According to ML-DFT (r2SCAN), HfIr4Se8 (space group R-3m, no. 166) has a rms Fermi velocity of 2.41 ×10⁵ m/s.
At the ML-DFT (r2SCAN) level, Ba5Al2Zn15In6Si6 (space group C2/c, no. 15) shows a rms Fermi velocity of 5.06 ×10⁵ m/s.
According to ML-DFT (r2SCAN), BaIr4In8 (space group I4/mmm, no. 139) has a rms Fermi velocity of 4.81 ×10⁵ m/s.
According to ML-DFT (r2SCAN), Y2Cr12Ge7 (space group P-6, no. 174) has a rms Fermi velocity of 1.79 ×10⁵ m/s.